The numbers that follow are not calculations or measurements: all are machine-learned estimates of what the specified method would give. Some random noise has been added.

For the incremental interstitial binding energy of the Cu_i defect added to a cluster of four As substituted next to a vacancy in germanium (Ge) (remark: all defects neutral), surrogate HSE yields 2.93 eV.
Checked the surrogate HSE binding energy Eb (neutral defects, positive means attraction) for Mo_In–Al_i in cubic indium sesquioxide and got -1.7 eV.
The surrogate HSE data give the complex binding energy (positive if bound) for neutral defects for the Ti-W pair (Ti_i–W_In) in InP as 1.2 eV.
Here the binding energy (positive if they attract) (between neutral defects) for Co on Ge's site next to interstitial Zr in zinc-blende SiGe (F-43m, an ordered alloy) is given by surrogate HSE as 2.6 eV.
Method: surrogate r²SCAN; property: bulk-to-interface transfer energy (dopant energy at the best interface site minus that in the semiconductor); structure: interstitial lithium at the junction of Yb and Si(110) (remark: an idealized interface); value: -0.76 eV.
The surrogate HSE result for the defect-pair binding energy (all species neutral, positive for attraction) of the nearest-neighbour pair of an added palladium atom on top of the layer and a single hafnium atom replacing Mo in 1L-MoSe2 is 2.2 eV.
